Machine-learning estimates for materials that may not exist

amorphous Hf68Si28Al4 oxide was studied in ML-r2SCAN with HSE06's shift (remark: a learned potential made the glass; this method failed a lab check), where its predicted optical gap E_opt from Tauc extrapolation equals 5.7 eV.